AlAs (F-43m), S on As's site / ML-hybrid DFT (HSE06) (remark: further charges may be stable) / charge-state transition level (+1/0) referenced to the VBM 2.03 eV
SrYO2Cl (Cmcm) / ML-DFT (r2SCAN) / enthalpy of formation -3.36 eV atom⁻¹
K$_{2}$AsTe$_{3}$ (P2$_{1}$/c) / ML-r2SCAN+rVV10 / shear elastic modulus 6.3 GPa
MoTe$_{2}$ (0001) (P6$_{3}$/mmc) contacted by Zr$_{2}$Si (101) (I4/mcm) / ML-r2SCAN+rVV10 with HSE06 band edges (remark: this method failed a lab check) / φ$_{Bn}$ 0.33 eV
SrSnTeO6 (P6322), temperature: 300 / ML-DFT (r2SCAN) / κ$_{L}$ (avg., isotopically pure, 300 K, r2SCAN-BTE) 8.9 W/(m K)
amorphous Mg28Hf25Si24Nb23 oxide / ML-DFT (r2SCAN) (remark: a learned potential made the glass) / static dielectric constant ε$_{0}$ 13.0
SrYScSn$_{4}$O$_{11}$ (P2$_{1}$2$_{1}$2$_{1}$) / ML-DFT (r2SCAN) / low-frequency dielectric constant 22.9
InAs$_{0.375}$P$_{0.625}$/In$_{0.3125}$Al$_{0.1875}$Ga$_{0.5}$As$_{0.75}$Sb$_{0.25}$ interface, (001) orientation, at the in-plane lattice constant of GaSb / ML-HSE06 + SOC (remark: this method failed a lab check) / conduction band offset (In$_{0.3125}$Al$_{0.1875}$Ga$_{0.5}$As$_{0.75}$Sb$_{0.25}$ relative to InAs$_{0.375}$P$_{0.625}$) 0.11 eV
NbZnSi (Cmcm) / ML-DFT (r2SCAN) / enthalpy of formation -0.36 eV atom⁻¹
Sr3YInS6 (P21/c) / ML-r2SCAN and r2SCAN+rVV10 / ion-clamped dielectric constant 5.29
BaInGaO4 (P-1) / ML-hybrid DFT (HSE06) / enthalpy of formation -2.10 eV atom⁻¹
Mo$_{2}$SiP (P$\bar{6}$m2), neutral missing phosphorus atom, in the phosphorus-rich limit / ML-DFT (r2SCAN) / defect formation enthalpy ΔH$_{f}$ 3.40 eV